YScO3 (Pnma), neutral Sc vacancy, Sc-rich
functional: ML-r²SCAN
defect formation energy: 14.1 eV

Mg4HfN4 (Pnnm), neutral N vacancy, N-rich
functional: ML-r2SCAN+rVV10
defect formation energy: 3.8 eV

Ga₈RhTi₃₁N₄₀ (P4/m, #83), neutral V_N, N-rich
functional: ML-r²SCAN
defect formation energy: 0.1 eV

Hf₅Si₃ (I4/mcm, #140), neutral V_Si, Si-rich
functional: ML-r²SCAN
defect formation energy: 3.4 eV